Predictions of a model fitted to DFT for materials that may not exist (not simulated directly):

With ML-HSE06 hybrid DFT, we obtain for Cl on S's site in CuCdGaS3 (space group Cm) (remark: further charges may be stable) an ε(0/−) − Ev of 1.6 eV.

Calculations on arsenic on the tellurium site (As_Te) in orthorhombic CaYCuTeSe₂ (space group #63) with ML-HSE06 hybrid DFT (remark: further charges may be stable) yield an ε(0/−) − Ev of 0.2 eV.

With ML-HSE06 hybrid DFT, we obtain for aluminum on the germanium site (Al_Ge) in orthorhombic germanium disulphide (GeS₂) (space group #43) (remark: further charges may be stable) an ε(0/−) − Ev of 0.8 eV.

With ML-r2SCAN with HSE06 band edges, we obtain for Cr on Zr's site in HfZrO4 (space group P-1) (remark: further charges may be stable) an ε(0/−) − Ev of 2.2 eV.

Calculations on F on O's site in BaSiO3 (space group P-1) with ML-HSE06 hybrid DFT (remark: further charges may be stable) yield an ε(0/−) − Ev of 5.0 eV.

With ML-HSE06 hybrid DFT, we obtain for interstitial N in Ba2MgN2 (space group I4/mmm) (remark: further charges may be stable) an ε(0/−) − Ev of 1.0 eV.

Calculations on Mg on Sc's site in ScInSe3 (space group P21) with ML-r2SCAN+rVV10 with HSE06 band edges (remark: further charges may be stable) yield an ε(0/−) − Ev of 0.1 eV.

Calculations on Mg on Sm's site in Sm2Ti2O5S2 (space group I4/mmm) with ML-r2SCAN with HSE06 band edges (remark: further charges may be stable; 4f levels left out) yield an ε(0/−) − Ev of 0.1 eV.

With ML-HSE06 hybrid DFT, we obtain for Cu vacancy in TaCuPdSe3 (space group P212121) (remark: further charges may be stable) an ε(0/−) − Ev of 0.0 eV.

With ML-DD-RSH-CAM, we obtain for an oxygen antisite on the fluorine site (O_F) in monoclinic BaMoTeO₅F₂ (space group #14) (remark: further charges may be stable) an ε(0/−) − Ev of 2.4 eV.

Calculations on nitrogen on the oxygen site (N_O) in tetragonal AgMgVO₄ (space group #82) with ML-DD-RSH-CAM (remark: further charges may be stable) yield an ε(0/−) − Ev of 3.1 eV.

With ML-HSE06 hybrid DFT, we obtain for Nb on Zr's site in Cs2ZrTi3O9 (space group P63/m) (remark: further charges may be stable) an ε(0/−) − Ev of 4.6 eV.